# Neural-network predictions for known or invented materials (not calculations)

Ta(110) (Im-3m)/TlBr(110) (Pm-3m) by ML-r2SCAN+rVV10 => interfacial dipole energy 1.08 eV
P63/mmc C(0001) on Pnnm PtO2(010) by ML-r2SCAN+rVV10 => interfacial dipole energy -2.69 eV
Cr3C2(001) (Pnma)/MgSiAs2(001) (I-42d), coincidence cell 2 by ML-r2SCAN+rVV10 => interfacial dipole energy -0.18 eV
I41/a BaMoO4(001) on Fm-3m MgS(100) by ML-r2SCAN+rVV10 => interfacial dipole energy -0.84 eV
R-3m NaTmS2(10-14) on I-4 Cu2ZnSnS4(100), fit 2 by ML-r2SCAN+rVV10 => interfacial dipole energy -0.55 eV
TiO2(101) (I41/amd)/MgI2(01-11) (P-3m1), coincidence cell 4 by ML-r2SCAN+rVV10 => interfacial dipole energy -0.71 eV
AlP(110) (F-43m)/C(100) (Fd-3m) by ML-r2SCAN+rVV10 => interfacial dipole energy -1.46 eV
I4/mmm Ba2SnO4(001) on P-3m1 Mg3Sb2(0001), fit 2 by ML-r2SCAN+rVV10 => interfacial dipole energy -2.30 eV
ZrO2(001) (P42/nmc)/Cs2SnCl6(100) (Fm-3m) by ML-r2SCAN+rVV10 => interfacial dipole energy 1.31 eV
ZrSi(001) (Cmcm)/ZnS(110) (F-43m) by ML-r2SCAN+rVV10 => interfacial dipole energy -1.05 eV
ZnS(110) (F-43m)/Bi2O3(010) (P21/c), coincidence cell 2 by ML-r2SCAN+rVV10 => interfacial dipole energy 1.38 eV
Fm-3m BaTe(100) on Pmn21 Ag3PS4(010) by ML-r2SCAN+rVV10 => interfacial dipole energy -1.07 eV
BaSrTi2O6(110) (I4mm) [perovskite (100)]/BiOI(001) (P4/nmm) by ML-r2SCAN+rVV10 => interfacial dipole energy 0.61 eV
P63/mmc Ta2AlC(0001) on Pmc21 InGaN2(010) [wurtzite (10-10)] by ML-r2SCAN+rVV10 => interfacial dipole energy 0.98 eV
Pt(100) (Fm-3m)/CaSnF6(01-12) (R-3) by ML-r2SCAN+rVV10 => interfacial dipole energy 0.50 eV
P42/nmc ZrO2(100) on R-3m Ba3V2O8(0001) by ML-r2SCAN+rVV10 => interfacial dipole energy 2.49 eV